At the ML-r2SCAN+rVV10 level, SnTi15S32 [R-3m] (for T = 300 K) shows a lattice thermal conductivity without isotope scattering of 3.15 W/mK. According to ML-r2SCAN+rVV10, CdMg2TeSe2 [Cmc21] has a r2SCAN-BTE orientationally averaged lattice thermal conductivity at 300 K in the isotopically pure limit of 4.7 W/mK. At the ML-r2SCAN meta-GGA level, Gd8Ge8S21O7 [P1] shows a r2SCAN-BTE orientationally averaged lattice thermal conductivity at 300 K in the isotopically pure limit of 1.02 W/mK. At the ML-r2SCAN+rVV10 level, SbAsSe3 [C2/m] (for T = 300 K) shows a lattice thermal conductivity without isotope scattering of 1.22 W/mK. According to ML-r2SCAN meta-GGA, CdCoSe2O6 [C2/c] (for T = 300 K) has a lattice thermal conductivity without isotope scattering of 2.36 W/mK. According to ML-r2SCAN+rVV10, Sr2CaP2 [Cmc21] has a r2SCAN-BTE orientationally averaged lattice thermal conductivity at 300 K in the isotopically pure limit of 2.09 W/mK. At the ML-r2SCAN meta-GGA level, AgAl7NbAs7O32 [C2221] (for T = 300 K) shows a lattice thermal conductivity without isotope scattering of 2.02 W/mK. According to ML-r2SCAN meta-GGA, BaSrIn2Se5 [Cmcm] (temperature: 300) has a r2SCAN-BTE orientationally averaged lattice thermal conductivity at 300 K in the isotopically pure limit of 0.88 W/mK. At the ML-r2SCAN+rVV10 level, CdMgCs4Ge2Te8 [C2/c] (temperature: 300) shows a r2SCAN-BTE orientationally averaged lattice thermal conductivity at 300 K in the isotopically pure limit of 0.246 W/mK. According to ML-r2SCAN meta-GGA, CdSrSi2P4 [I-4] (for T = 300 K) has a lattice thermal conductivity without isotope scattering of 1.97 W/mK. According to ML-r2SCAN+rVV10, Ba2ZnSbAs [P21/m] (temperature: 300) has a r2SCAN-BTE orientationally averaged lattice thermal conductivity at 300 K in the isotopically pure limit of 1.47 W/mK. According to ML-r2SCAN meta-GGA, GaScBi2O6 [P21/c] (for T = 300 K) has a lattice thermal conductivity without isotope scattering of 2.40 W/mK. At the ML-r2SCAN+rVV10 level, TaCs3Se4 [Pnma] (for T = 300 K) shows a lattice thermal conductivity without isotope scattering of 0.246 W/mK. According to ML-r2SCAN+rVV10, CdLi4Cl6 [R-3c] (for T = 300 K) has a lattice thermal conductivity without isotope scattering of 1.13 W/mK. At the ML-r2SCAN+U level, V4CrCuO12 [C2] (for T = 300 K) shows a lattice thermal conductivity without isotope scattering of 2.07 W/mK. At the ML-r2SCAN meta-GGA level, AlHTe [P-3m1] shows a r2SCAN-BTE orientationally averaged lattice thermal conductivity at 300 K in the isotopically pure limit of 10.4 W/mK. According to ML-r2SCAN+rVV10, RuOs3Ge4 [R3] (temperature: 300) has a r2SCAN-BTE orientationally averaged lattice thermal conductivity at 300 K in the isotopically pure limit of 7.8 W/mK. At the ML-r2SCAN+rVV10 level, Cd2ZnMg7S10 [Pnnm] (temperature: 300) shows a r2SCAN-BTE orientationally averaged lattice thermal conductivity at 300 K in the isotopically pure limit of 4.0 W/mK. According to ML-r2SCAN meta-GGA, CsBSe2 [I-42d] (for T = 300 K) has a lattice thermal conductivity without isotope scattering of 1.00 W/mK. At the ML-r2SCAN meta-GGA level, MgSr2N2 [P21/c] shows a r2SCAN-BTE orientationally averaged lattice thermal conductivity at 300 K in the isotopically pure limit of 3.9 W/mK. At the ML-r2SCAN+rVV10 level, In36PdTe17Se18 [P3m1] shows a r2SCAN-BTE orientationally averaged lattice thermal conductivity at 300 K in the isotopically pure limit of 2.32 W/mK. At the ML-r2SCAN meta-GGA level, Be3HgO4 [I-42m] (for T = 300 K) shows a lattice thermal conductivity without isotope scattering of 8.7 W/mK. According to ML-r2SCAN+rVV10, CdGeSe3 [C2221] (at 300 K) has a lattice thermal conductivity without isotope scattering of 1.90 W/mK. According to ML-r2SCAN+rVV10, K4CdCl6 (tetrapotassium cadmium hexachloride) [R-3c] (for T = 300 K) has a lattice thermal conductivity without isotope scattering of 0.72 W/mK. At the ML-r2SCAN+U level, FeCaP2O7 [P21/c] (for T = 300 K) shows a lattice thermal conductivity without isotope scattering of 2.21 W/mK. According to ML-r2SCAN+rVV10, C7H16N6O3 [P-1] (at 300 K) has a lattice thermal conductivity without isotope scattering of 1.84 W/mK. According to ML-r2SCAN meta-GGA, BiMg2O6P [Pnma] (for T = 300 K) has a lattice thermal conductivity without isotope scattering of 3.5 W/mK. At the ML-r2SCAN+rVV10 level, AlHg2MnSe4 [P2/c] shows a r2SCAN-BTE orientationally averaged lattice thermal conductivity at 300 K in the isotopically pure limit of 0.70 W/mK. According to ML-r2SCAN meta-GGA, NdNbO4 (neodymium orthoniobate) [P-1] (for T = 300 K) has a lattice thermal conductivity without isotope scattering of 2.91 W/mK. According to ML-r2SCAN meta-GGA, Ge2SiAs2 [Cmc21] (for T = 300 K) has a lattice thermal conductivity without isotope scattering of 20.3 W/mK. At the ML-r2SCAN meta-GGA level, KRbSeO3 [P-3m1] (for T = 300 K) shows a lattice thermal conductivity without isotope scattering of 1.04 W/mK. According to ML-r2SCAN meta-GGA, Cd2Be2Te3S [I-42d] (temperature: 300) has a r2SCAN-BTE orientationally averaged lattice thermal conductivity at 300 K in the isotopically pure limit of 5.7 W/mK.